Rough figures, taken from calculations and perturbed at random.

With exchange and correlation described by approximate r2SCAN meta-GGA, the migration energy along [0 0 1] for copper interstitial migration in rutile germanium dioxide (P4_2/mnm, q=+1) is 0.62 eV.
In this work, the binding energy E_b (isolated defects minus complex) for E_F at midgap for a complex of a niobium-for-titanium substitution and hydrogen at an interstitial site in rutile (titanium dioxide) (remark: sensitive to the host's soft mode) at the approximate HSE06 hybrid DFT level is -0.3 eV.
The short answer is that the approximate r2SCAN meta-GGA (3−/2−) level relative to the valence band maximum for a gallium monovacancy in zinc-blende gallium arsenide (remark: v_Ga can rearrange into a lower defect) is about 0.5 eV.
According to approximate HSE06 hybrid DFT, the binding energy E_b (isolated defects minus complex) for neutral pair from neutral constituents for a complex of a boron-for-silicon substitution and an oxygen monovacancy in hafnon (hafnium silicate) equals about 3.80 eV.
Here the valence band step from GeI2 to MoS2 for a GeI2/MoS2 van der Waals heterostructure (remark: this method failed a lab check: barrier for holes) is given by approximate r²SCAN+rVV10 with HSE06 band edges as 0.1 eV.
The approximate PBE0 binding energy E_b (isolated defects minus complex) for Zr_In⁺ + O_i⁺ ⇌ (Zr_In-O_i)²⁺ for a complex of a zirconium-for-indium substitution and a native oxygen interstitial in c-indium oxide is 0.06 eV.
